Rough figures, taken from calculations and perturbed at random

Within approximate HSE06, Zn on Si's site next to a vacancy of Si in silicon is found to have a binding energy (positive if they attract) (Fermi level at the valence band's top) of 2.26 eV.
Within approximate HSE06, a nearest-neighbor pair of Y substituting for Hf and a Nb atom occupying a Hf site in monoclinic HfO2 in P21/c (remark: the host may rearrange around Y_Hf(+1)) is found to have a Fermi-level-dependent binding energy at the host's own trapped hole's level of -0.07 eV.
Within approximate HSE06, a nearest-neighbor pair of Y replacing a Zr atom and Cl on the O site in monoclinic ZrO2 is found to have a binding energy of the 0 complex of 0.39 eV.
A single Si vacancy directly beside substitutional F on the O site in zircon-type ZrSiO4 was studied in approximate HSE06 (remark: F_O–v_Si(+1) can rearrange into a lower defect; the host may rearrange around F_O–v_Si(+1); F_O–v_Si can rearrange into a lower defect; v_Si(0) can rearrange into a lower defect; the host may rearrange around v_Si(0); v_Si can rearrange into a lower defect), where its energy gain upon F_O(+1) + v_Si(0) → F_O–v_Si(+1) equals 2.63 eV.
Within approximate HSE06, Zn on the In site beside Mg replacing an In atom in bixbyite In2O3 (remark: the host may rearrange around Mg_In–Zn_In(+1); the host may rearrange around Mg_In(+1); the host may rearrange around Zn_In(+1)) is found to have a binding energy (Fermi level at the host's own trapped hole's level) of 1.12 eV.
Within approximate HSE06, a vacancy of N next to a vacancy of Si in β-Si3N4 (remark: v_Si can rearrange into a lower defect) is found to have a pair binding energy for a Fermi level at the valence band's top of 2.67 eV.
Within approximate HSE06, substitutional F on the N site directly beside an extra F atom between lattice sites in wurtzite GaN in P63mc (remark: F_i can rearrange into a lower defect) is found to have an equilibrium binding energy at the valence band's top of 1.07 eV.
Within approximate HSE06, phosphorus replacing a silicon atom beside chlorine on the carbon site in 4H-SiC is found to have a defect-pair binding energy for Cl_C(-1) + P_Si(+1) → Cl_C–P_Si(0) of 1.65 eV.
Within approximate HSE06, a single N vacancy next to a single H interstitial in h-BN in P63/mmc is found to have a charge-neutral pair binding energy of 4.43 eV.
Mg substituting for Ga and the Se-on-As substitution side by side in zinc-blende GaAs was studied in approximate HSE06, where its binding energy for E_F pinned at the conduction band's bottom equals 0.6 eV.
Within approximate HSE06, the Ta-on-Hf substitution in the first coordination shell of a single F atom replacing O in Hf0.5Zr0.5O2 in hafnia's polar orthorhombic form, with Hf and Zr in alternate (001) planes (remark: F_O–Ta_Hf(-6) may not be converged; some electrons of F_O–Ta_Hf(-6) may be the host's own; some electrons of Ta_Hf(-4) may be the host's own) is found to have a binding energy when E_F lies at the conduction band's bottom of 0.65 eV.
Substitutional P on the Ge site with P at a site normally held by Ge as its nearest neighbour in quartz-type GeO2 was studied in approximate HSE06 (remark: the host may rearrange around P_Ge–P_Ge(0); the host may rearrange around P_Ge(-1)), where its pair binding energy (P_Ge(-1) + P_Ge(+1) → P_Ge–P_Ge(0)) equals 0.86 eV.
Within approximate HSE06, N replacing a Ge atom next to a Sn atom occupying a Ge site in germanium is found to have a binding energy when E_F lies at the conduction band's bottom of 0.24 eV.
Within approximate HSE06, the Zn-on-Sn substitution adjacent to In occupying one Sn site in rutile SnO2 is found to have an energy lowering upon pairing, In_Sn(-1) + Zn_Sn(-2) → In_Sn–Zn_Sn(-3) of -0.86 eV.
Within approximate HSE06, substitutional nitrogen on the oxygen sublattice paired with nitrogen replacing an oxygen atom in Cu2O in Pn-3m is found to have a charge-conserving binding energy for N_O(0) + N_O(+1) → N_O–N_O(+1) of -0.22 eV.
A complex of F on the O site and an extra, interstitial O atom in sapphire (Al2O3) was studied in approximate HSE06 (remark: F_O–O_i(0) has rearranged away from the named sites), where its binding energy, neutral complex from neutral partners equals 5.17 eV.